Neural-network predictions:

Formula  Method  Remark  n-SBH [eV]
cubic HoTl(110)/orthorhombic Bi₂S₃(100)  ML-r2SCAN+rVV10 with HSE06 band edges  this method failed a lab check; 4f levels left out  -0.16
hexagonal Mg(0001)/tetragonal K₂PtCl₄(100)  ML-r2SCAN+rVV10 with HSE06 band edges  this method failed a lab check  1.02
cubic YAg(110)/cubic CaS(100)  ML-r2SCAN+rVV10 with HSE06 band edges  this method failed a lab check  0.33
cubic NiAl(110)/tetragonal Cu₂CdSnTe₄(101)  ML-r2SCAN+rVV10 with HSE06 band edges  this method failed a lab check  0.14
cubic Th(111)/TiO₂(110) (P4₂/mnm)  ML-r2SCAN+rVV10 with HSE06 band edges  this method failed a lab check  0.34
cubic Rh(111)/cubic CdO(100), coincidence cell 2  ML-r2SCAN+rVV10 with HSE06 band edges  this method failed a lab check  -0.81
I41md TaAs(001) on F-43m CdS(110)  ML-r2SCAN+rVV10 with HSE06 band edges  this method failed a lab check  0.07
I4/mmm TiAl3(112) on Pnma Sb2S3(100)  ML-r2SCAN+rVV10 with HSE06 band edges  this method failed a lab check  0.65